Neural-network predictions for possibly hypothetical materials (not first-principles results):

Compound	Space group	System	Functional	Isotopically pure lattice thermal conductivity [W/(m K)]
TlMnP₃O₉	P1	300 K	ML-r2SCAN+U	0.91